Estimated by a model fitted to DFT

body-centered cubic Na(100) grown on cubic InP(100) by ML-estimated r2SCAN+rVV10 (remark: this method failed a lab check: work of separation) => W_sep 1.68 J/m²
hexagonal Na₃As(0001) grown on rhombohedral InF₃(0001) by ML-estimated r2SCAN+rVV10 => W_sep 1.45 J/m²
tetragonal TaO₂(101) grown on orthorhombic Ru₄Si₃(010) by ML-estimated r2SCAN+rVV10 => W_sep 2.41 J/m²
fcc Cu(111) grown on cubic InP(111)A by ML-estimated r2SCAN+rVV10 (remark: this method failed a lab check: work of separation) => W_sep 1.5 J/m²
cubic LaNi₂(110) grown on β-TeO₃(011̄2) by ML-estimated r2SCAN+rVV10 (remark: this method failed a lab check: work of separation) => W_sep 5.11 J/m²
wolframite-type InNbO₄(110) grown on anosovite-type Ta₃N₅(001) by ML-estimated r2SCAN+rVV10 => W_sep 2.67 J/m²
P63/mmc Zr3Al3C5(0001) on P42/mnm TaO2(110) by ML-estimated r2SCAN+rVV10 => W_sep 2.27 J/m²
Ni(001) coating on CeO₂(110) by ML-estimated r2SCAN+rVV10 (remark: this method failed a lab check: a work of adhesion's change between two substrates) => W_sep 1.93 J/m²
cubic PbS(110) grown on orthorhombic LaLuO₃(001) by ML-estimated r2SCAN+rVV10 => W_sep 1.08 J/m²
Im-3m V(110) on Fddd Sc2Te3(001) by ML-estimated r2SCAN+rVV10 (remark: this method failed a lab check: work of separation) => W_sep 1.9 J/m²
P21/m ZrTe3(001) on Fd-3m LaRh2(100) by ML-estimated r2SCAN+rVV10 => W_sep 1.76 J/m²
Fm-3m Pt(111) on P-3m1 SiTe2(0001) by ML-estimated r2SCAN+rVV10 => W_sep 1.96 J/m²
Pt(111) on NaCl(001) (rock salt structure) by ML-estimated r2SCAN+rVV10 (remark: this method failed a lab check: a work of adhesion's change between two substrates) => W_sep 0.54 J/m²
Pm-3m ScPt3(111) on P-62m Pd2Si(0001) by ML-estimated r2SCAN+rVV10 => W_sep 3.45 J/m²
CrB-type NiB(110) grown on tetragonal Mo₂N(100) by ML-estimated r2SCAN+rVV10 => W_sep 3.34 J/m²
Rh(111) coating on PtSi(111) by ML-estimated r2SCAN+rVV10 (remark: this method has passed no lab check, and failed one on pairs that react) => W_sep 3.84 J/m²
P63/mmc Zr(10-11) on Pm-3m CsAu(110) by ML-estimated r2SCAN+rVV10 (remark: this method failed a lab check: work of separation) => W_sep 1.71 J/m²
cubic TiRu(100) grown on cubic RbCl(100) by ML-estimated r2SCAN+rVV10 (remark: this method failed a lab check: work of separation) => W_sep 0.54 J/m²
3C-Ag(111) grown on α-Ti₃AlC₂(0001) by ML-estimated r2SCAN+rVV10 => W_sep 3.27 J/m²
cubic LaMg(100) grown on rhombohedral CdCN₂(011̄2) by ML-estimated r2SCAN+rVV10 (remark: this method failed a lab check: work of separation) => W_sep 1.79 J/m²
orthorhombic NiSi(001) grown on face-centered cubic Ac(111) by ML-estimated r2SCAN+rVV10 => W_sep 2.68 J/m²
orthorhombic Y₄C₅(010) grown on rhombohedral KSmS₂(101̄4) by ML-estimated r2SCAN+rVV10 (remark: this method failed a lab check: work of separation) => W_sep 1.03 J/m²
cubic Laves phase PrMg₂(110) grown on cubic BAs(110) by ML-estimated r2SCAN+rVV10 (remark: this method failed a lab check: work of separation) => W_sep 2.51 J/m²
hexagonal ZrB₂(112̄0) grown on cubic TbHg(100) by ML-estimated r2SCAN+rVV10 => W_sep 3.31 J/m²